Estimates, from a fitted model

# ML-estimated highest optical phonon frequency [cm⁻¹]
Ag6SbSe6: 221
AgTa(GeO3)3: 995
AuNiRu2: 234
Ag2Ni: 217
Cl2CoCu2O2: 668
Mn3Na3O8: 708
Cl7Ni2Rb3: 322
Ga6S2Te12Zn5: 318